Cu2ScGaO4 (P-3m1), interstitial H
functional: ML-r2SCAN with HSE06 band edges
remark: further charges may be stable
donor level (+/0) above Ev: 1.07 eV

Cu2CdGeSe4 (I-42m), H interstitial
functional: ML-hybrid DFT (HSE06)
remark: further charges may be stable
donor level (+/0) above Ev: 0.85 eV

Na3AlSb2 (Ibam), Te dopant on a Sb site
functional: ML-hybrid DFT (HSE06)
remark: further charges may be stable
donor level (+/0) above Ev: 1.21 eV

NbS3 (P-1), F on S's site
functional: ML-r2SCAN+rVV10 with HSE06 band edges
remark: further charges may be stable
donor level (+/0) above Ev: 0.36 eV

zinc-blende ZnO, Sn dopant on a Zn site
functional: ML-hybrid DFT (HSE06)
remark: further charges may be stable
donor level (+/0) above Ev: 2.36 eV

SnSe2 (P-3m1), Cr dopant on a Sn site
functional: ML-hybrid DFT (HSE06)
remark: further charges may be stable
donor level (+/0) above Ev: 0.01 eV

MgHg3Te4 (P-43m), Li dopant on a Mg site
functional: ML-hybrid DFT (HSE06)
remark: further charges may be stable
donor level (+/0) above Ev: 0.01 eV

CuCoSiS4 (Imma), Cu antisite on the S site
functional: ML-hybrid DFT (HSE06)
remark: further charges may be stable
donor level (+/0) above Ev: 0.86 eV

BaCu2Se2 (Pnma), F on Se's site
functional: ML-r2SCAN with HSE06 band edges
remark: further charges may be stable
donor level (+/0) above Ev: 1.27 eV

InGa3O6 (P-1), Sn dopant on a Ga site
functional: ML-r2SCAN with HSE06 band edges
remark: further charges may be stable
donor level (+/0) above Ev: 3.72 eV

Ba3GeO5 (P21/c), missing Ge atom
functional: ML-r2SCAN with HSE06 band edges
remark: further charges may be stable
donor level (+/0) above Ev: 1.29 eV

Zn2GeSiP4 (I-4), missing Si atom
functional: ML-hybrid DFT (HSE06)
remark: further charges may be stable
donor level (+/0) above Ev: 0.45 eV

GeO2 (P3121), N dopant on an O site
functional: ML-DD-RSH-CAM
remark: further charges may be stable
donor level (+/0) above Ev: 3.16 eV

GaAl3Sb4 (P-43m), Au on Al's site
functional: ML-r2SCAN+rVV10 with HSE06 band edges
remark: further charges may be stable
donor level (+/0) above Ev: 0.10 eV

LuTaO4 (P2/c), Al dopant on a Ta site
functional: ML-r2SCAN with HSE06 band edges
remark: further charges may be stable
donor level (+/0) above Ev: 1.02 eV

Na3Tm2InSe6 (C2/m), Hf dopant on a Tm site
functional: ML-hybrid DFT (HSE06)
remark: further charges may be stable; 4f levels left out
donor level (+/0) above Ev: 2.01 eV

Ca3Al3NbSi2O14 (P321), Cd on O's site
functional: ML-r2SCAN with HSE06 band edges
remark: further charges may be stable
donor level (+/0) above Ev: 4.28 eV

CaAgZn2F8 (I-4m2), missing F atom
functional: ML-DD-RSH-CAM
remark: further charges may be stable
donor level (+/0) above Ev: 3.73 eV

GeC (R3m), P dopant on a C site
functional: ML-r2SCAN with HSE06 band edges
remark: further charges may be stable
donor level (+/0) above Ev: 2.54 eV

BaSnF6 (R-3), O on F's site
functional: ML-hybrid DFT (HSE06)
remark: further charges may be stable
donor level (+/0) above Ev: 1.94 eV

Al2Ge5O13 (P-1), missing O atom
functional: ML-DD-RSH-CAM
remark: further charges may be stable
donor level (+/0) above Ev: 4.21 eV

FrHS2O6F2 (C2/c), interstitial S
functional: ML-hybrid DFT (HSE06)
remark: further charges may be stable
donor level (+/0) above Ev: 3.03 eV

AuCuS (Pnma), Cu self-interstitial
functional: ML-hybrid DFT (HSE06)
remark: further charges may be stable
donor level (+/0) above Ev: 1.33 eV